Within ML-r²SCAN, the (100) surface of AgCa2BiO4 in C2/m is found to have an ionization energy of 4.35 eV. Within ML-r²SCAN, the (0001) surface plane of ZrGeO3 in R-3 is found to have an ionization energy of 5.85 eV. Within ML-r²SCAN, the (120) surface plane of MnFeO2 in Fdd2 is found to have an ionization energy of 3.59 eV. Within ML-r²SCAN, the (110) surface plane of PbTiO3 in I4/m is found to have an ionization energy of 5.30 eV. Within ML-r²SCAN, the (041) surface plane of Rb2CdH4 in Cmcm is found to have an ionization energy of 4.35 eV. The (110) surface plane of K2NaGdI6 in Fm-3m was studied in ML-r²SCAN, where its ionization energy equals 6.30 eV. Within ML-r²SCAN, the (10-14) surface plane of BaAs2O6 in P6_3/mcm is found to have an ionization energy of 7.03 eV. The (10-10) surface plane of La2Te3 in P6_3mc was studied in ML-r2SCAN+D4, where its ionization energy equals 5.08 eV. The (001) surface plane of ordered Mg0.75Zn0.25Ta2O6 in C2 was studied in ML-r²SCAN, where its ionization energy equals 7.29 eV. The (010) surface plane of Zn(VH3)CO3 in Pna2_1 was studied in ML-r2SCAN+rVV10, where its ionization energy equals 6.28 eV. The (001) surface plane of KVO3·H2O in Pnma was studied in ML-r²SCAN, where its ionization energy equals 6.74 eV. The (11-20) surface plane of YMo(PO4)3 in R-3 was studied in ML-r²SCAN, where its ionization energy equals 8.17 eV. Within ML-r²SCAN, the (10-12) surface plane of Ba2CaMgTa2O9 in P6_3/mmc is found to have an ionization energy of 5.44 eV. Within ML-r2SCAN+rVV10, the (010) surface plane of KCu3Ag3P6O20 in P2_1/c is found to have an ionization energy of 6.36 eV. Within ML-r²SCAN, the (12-30) surface plane of Ba3Sc4O9 in P6_3/m is found to have an ionization energy of 4.42 eV. Within ML-r2SCAN+rVV10, the (01-2) surface plane of FrW2(NO2)F14 in P-1 is found to have an ionization energy of 9.46 eV.